README: all listed values are machine-learned estimates of what the stated method would give and should not be cited as calculations or measurements. Some random noise has been added.

Next is the Pt–Cr complex (Pt<sub>Ge</sub>–Cr<sub>i</sub>) in α-germanium, where ML-estimated hybrid DFT (HSE06) puts the binding energy (positive if they attract) (between neutral defects) at 1.8 eV.
The ML-estimated hybrid DFT (HSE06) prediction for the pairing energy (positive means attraction) for neutral pair from neutral constituents of Zr on Si's site next to interstitial Cu in zinc-blende SiGe (F-43m, an ordered alloy) is 2.33 eV.
The ML-estimated hybrid DFT (HSE06) data give the binding energy for neutral defects (positive = bound) for the sodium-zinc pair (Na(i)–Zn(i)) in zinc-blende Si0.5Ge0.5 (ordered alloy) as 0.68 eV.
Next is P on Ge's site next to Ti on Ge's site in diamond-cubic Ge (Fd-3m), where ML-estimated hybrid DFT (HSE06) puts the complex binding energy (isolated defects minus complex) for neutral pair from neutral constituents at about 1.41 eV.
The ML-estimated hybrid DFT (HSE06) number for the stepwise interstitial binding energy of germanium containing an extra hafnium atom between lattice sites attached to a vacancy decorated with two In on adjacent substitutional sites (remark: all defects neutral) is 2.17 eV.
Method: ML-estimated hybrid DFT (HSE06); property: binding energy (positive if bound) for neutral pair from neutral constituents; structure: Ni on Si's site next to Zn on Si's site in zinc-blende SiGe (F-43m, an ordered alloy); value: 0.5 eV.
For the complex binding energy (neutral defects, > 0 is attractive) for Cu on Ge's site next to Mo on Ge's site in diamond-cubic Ge (Fd-3m), the ML-estimated hybrid DFT (HSE06) value is 0.36 eV.
For a Nb substitutional adjacent to Fe at an interstitial site (Nb_Ge–Fe_i) in Ge, ML-estimated hybrid DFT (HSE06) gives the pairing energy (neutral defects, energy released on pairing) as 1.6 eV.
Within the ML-estimated hybrid DFT (HSE06) approximation, the binding energy of the complex (isolated defects minus complex) for neutral pair from neutral constituents for an O_Ge-Ti_i pair in Ge takes the value about 3.0 eV.
